Approximate values: calculated results with some random noise added.

The approximate r²SCAN+rVV10 work of separation for Pt(001) on HfO2(101) (tetragonal zirconia structure) (remark: this method failed a lab check: a work of adhesion's change between two substrates) is about 1.20 J/m².
For the valence offset (film less substrate) of cubic BeSe(110) covered by ReO3-type ScF3(110), approximate r²SCAN+rVV10 with HSE06 band edges yields about -5.81 eV.
At the approximate r²SCAN+rVV10 with HSE06 band edges level, the hole barrier from the lower sheet into the upper for the 2D heterostructure PbI2/TiNBr (remark: this method failed a lab check: barrier for holes) is -0.77 eV.
The approximate r²SCAN+rVV10 work of separation for MAX-phase Zr2InN(0001) on an orthorhombic Bi2SiO5(100) substrate (remark: this method failed a lab check: work of separation) is 5.39 J/m².
The binding energy (positive if they attract) (Fermi level at the host's own trapped hole's level) that approximate HSE assigns to the Zr-H pair (Zr_In–H_i) in bixbyite indium oxide is about -0.29 eV.
Method: approximate HSE; property: metastable transition level below conduction band (-2/-3); structure: the Sc-Sr pair (Sc_Hf–Sr_Hf) in HZO (HfZrO4) (Pc, monoclinic, long-range-ordered alloy); value: 3.89 eV.
The approximate r²SCAN prediction for the upper bound on the migration barrier (in all three dimensions) of interstitial Ni diffusion in zircon-type hafnium silicate (I41/amd, tetragonal, neutral) is about 2.6 eV.
In the case of the N-N pair (N_O–N_O) in IGZO (InGaZnO4) (P2/m, monoclinic, long-range-ordered alloy), the lowest energy found relative to the nearest pair (charge -2, 4.22 Å apart) from approximate r²SCAN is 0.00 eV.
Density functional theory with approximate PBE0 puts the transition level above valence band (0/-1) for an O vacancy in baddeleyite-type hafnium oxide at 5.49 eV.
